Approximate values: calculated results with some random noise added.

Approximate r²SCAN puts the free energy of grain boundary segregation for vanadium in Ir at 850 K at about -0.33 eV.
Turning to Ti with Re in solid solution (750 K), the approximate r²SCAN free energy of grain boundary segregation amounts to -0.79 eV.
Our approximate r²SCAN estimate of the free energy of grain boundary segregation for Ag with Pd in solid solution (450 K) is about 0.1 eV.
According to approximate r²SCAN, the free energy of grain boundary segregation for Ta with Pd in solid solution (600 K) equals -0.6 eV.
If approximate r²SCAN is used for Pd with F in solid solution (700 K), the resulting free energy of grain boundary segregation is about -0.68 eV.
Here the free energy of grain boundary segregation for Ta with Zr in solid solution (700 K) is given by approximate r²SCAN as about -0.80 eV.
The approximate r²SCAN functional places the free energy of grain boundary segregation for Pd with Zn in solid solution (900 K) at about -0.18 eV.
In the approximate r²SCAN description of Ag with S in solid solution (500 K), the free energy of grain boundary segregation is about -0.30 eV.
The approximate r²SCAN functional places the free energy of grain boundary segregation for Mn in Rh at 550 K at -0.06 eV.
Entry for Hf solute in hcp Co at 600 K: approximate r²SCAN free energy of grain boundary segregation = -0.6 eV.
The approximate r²SCAN functional places the free energy of grain boundary segregation for Au with Ir in solid solution (700 K) at about -0.22 eV.
With exchange and correlation described by approximate r²SCAN, the free energy of grain boundary segregation for Ru with Y in solid solution (700 K) is about -0.95 eV.
For Li in Cu at 800 K, approximate r²SCAN gives the free energy of grain boundary segregation as -0.19 eV.
In approximate r²SCAN, the free energy of grain boundary segregation associated with Sr in Ag at 800 K is about -0.73 eV.
Applied to Rh with C in solid solution (550 K), approximate r²SCAN gives the free energy of grain boundary segregation as about -0.4 eV.
Within the approximate r²SCAN approximation, the free energy of grain boundary segregation for W with Si in solid solution (900 K) takes the value -1.47 eV.
